Values estimated by a neural network (not calculations).

At the ML-r²SCAN+rVV10 level, Ca4LaAsSe4 in Pa-3 shows a conduction-band effective mass of 0.55 m_e.